# Neural-network predictions (not first-principles results)

## amorphous GeS (atomic ratio Ge:S = 12:88)
ML-r²SCAN+D3 results
remark: a learned potential made the glass
formation energy: -0.06 eV/atom